BaMn3S4 (P2_1/m, no. 11), neutral barium vacancy, at the Ba-rich extreme
functional: ML-r2SCAN+rVV10
formation energy E_f: 6.10 eV